Rb4FeRuO6 (P2/c, No. 13); ML-r2SCAN+U; rigidity modulus: 26 GPa
Na4PtCo3Ge4 (10-1) surface (Pm, No. 6); ML-RPBE; hydrogen adsorption energy calculated with the RPBE functional: -0.4 eV
Pd2GeO6 (P42/mnm); ML-DFT-HSE06; high-frequency dielectric constant ε∞: 8
Bi3ScO6 (R-3, No. 148), point defect Pb_Bi; an ML model of the study of a defect (r2SCAN, against HSE06's band edges) (remark: further charges may be stable); ΔHf of the defect at EF = E_VBM + Eg/2 in its most favorable growth limit: -0.1 eV